Estimated by a model fitted to DFT

ML-r2SCAN+rVV10 predicts that cubic YSe(100) on tetragonal Sr2TiO4(001) (remark: this method failed a lab check: work of separation) has a work of separation per unit area of 1.5 J/m².
ML-r2SCAN+rVV10 gives Pnma TiB(101) on I41/amd YSi2(101) a work of separation per unit area of 3.9 J/m².
ML-r2SCAN+rVV10 predicts that B2 NdHg(100) on bct In(101) has a work of separation per unit area of 2 J/m².
ML-r2SCAN+rVV10 predicts that P63/mcm Zr5Al3C(10-10) on Pnma ZrGe(110) has a work of separation per unit area of 2.9 J/m².
ML-r2SCAN+rVV10 predicts that pyrite-type PdSb2(110) on cubic La(111) has a work of separation per unit area of 2.7 J/m².
ML-r2SCAN+rVV10 gives zircon-type HfSiO4(100) on orthorhombic CaBr2(010) a work of separation per unit area of 0.6 J/m².
ML-r2SCAN+rVV10 predicts that cubic Yb(100) on orthorhombic MoGe2(101) has a work of separation per unit area of 2.6 J/m².
ML-r2SCAN+rVV10 predicts that cubic Nb3Pt(100) on orthorhombic TiSi(110) has a work of separation per unit area of 4 J/m².
ML-r2SCAN+rVV10 gives cubic LaMg(100) on cubic LaH2(110) a work of separation per unit area of 1.4 J/m².
ML-r2SCAN+rVV10 predicts that the LaOCl(001) (matlockite structure)–Ru(0001) interface (remark: this method failed a lab check: a work of adhesion's change between two substrates) has an interface separation energy of 0.9 J/m².
ML-r2SCAN+rVV10 gives monoclinic NbAs2(20-1) on rhombohedral Bi(0001) a work of separation per unit area of 0.8 J/m².
ML-r2SCAN+rVV10 predicts that Pm-3m KMnF3(100) on P4/nmm LaSF(001) has a work of separation per unit area of 0.9 J/m².
ML-r2SCAN+rVV10 predicts that trigonal Ta2C(01-11) on body-centered cubic W(110) has a work of separation per unit area of 4.8 J/m².
ML-r2SCAN+rVV10 predicts that orthorhombic YGe(010) on orthorhombic CsPbBr3(010) (remark: this method failed a lab check: work of separation) has a work of separation per unit area of 1.1 J/m².
ML-r2SCAN+rVV10 predicts that rhombohedral Sr3P2O8(0001) on rhombohedral MgB9N(0001) has a work of separation per unit area of 1 J/m².
ML-r2SCAN+rVV10 gives rhombohedral CaCN2(01-12) on chalcopyrite-type CuPN2(110) a work of separation per unit area of 1 J/m².
ML-r2SCAN+rVV10 predicts that cubic YH2(110) on hexagonal ScB2(11-20) has a work of separation per unit area of 2.9 J/m².
ML-r2SCAN+rVV10 predicts that B3 AlSb(110) on monoclinic Cu2GeS3(010) has a work of separation per unit area of 0.9 J/m².
ML-r2SCAN+rVV10 gives P6/mmm YB2(10-11) on I4/mmm HfH2(101) a work of separation per unit area of 2.3 J/m².
ML-r2SCAN+rVV10 predicts that Sb(0001) on V-ended V2AlC(0001) (211 MAX structure) (remark: this method has passed no lab check, and failed one on pairs that react) has an interface separation energy of 2.2 J/m².
ML-r2SCAN+rVV10 predicts that rhombohedral RbDyS2(10-11) on tetragonal AgGaS2(110) has a work of separation per unit area of 0.6 J/m².
ML-r2SCAN+rVV10 predicts that C2/c Ta2O5(100) on P-3m1 SnS2(0001) has a work of separation per unit area of 0.2 J/m².
ML-r2SCAN+rVV10 predicts that hexagonal YSi2(10-10) on rhombohedral In6WO12(11-20) (remark: this method failed a lab check: work of separation) has a work of separation per unit area of 1.3 J/m².
ML-r2SCAN+rVV10 gives C11b TaNi2(001) on orthorhombic Nb2C(100) a work of separation per unit area of 4.3 J/m².
ML-r2SCAN+rVV10 predicts that Pbcn CaNb2O6(100) on C2/m As2Te3(001) has a work of separation per unit area of 0.4 J/m².
ML-r2SCAN+rVV10 predicts that Pm-3m ThTe(110) on R-3 La4Ti3O12(10-14) (remark: this method failed a lab check: work of separation) has a work of separation per unit area of 1.6 J/m².
ML-r2SCAN+rVV10 gives Pm-3m BaZrO3(100) on I-4 ZnIn2Se4(001) a work of separation per unit area of 1.2 J/m².
ML-r2SCAN+rVV10 gives Ir(001) on Ca-ended CaTiO3(010) (orthorhombic perovskite structure) (remark: this method failed a lab check: a work of adhesion's change between two substrates) an interface separation energy of 1.8 J/m².
ML-r2SCAN+rVV10 gives orthorhombic Sb2S3(101) on cubic SiGe(110) a work of separation per unit area of 1.1 J/m².
ML-r2SCAN+rVV10 gives TaN(11-20) (P-6m2) on fcc Cu(100) a work of separation per unit area of 3.2 J/m².
ML-r2SCAN+rVV10 gives Zn(0001) on MoO2(−101) (tugarinovite structure) (remark: this method has passed no lab check, and failed one on pairs that react) an interface separation energy of 0.8 J/m².
ML-r2SCAN+rVV10 predicts that cubic LaZn(100) on tetragonal BaTe2(100) (remark: this method failed a lab check: work of separation) has a work of separation per unit area of 2.2 J/m².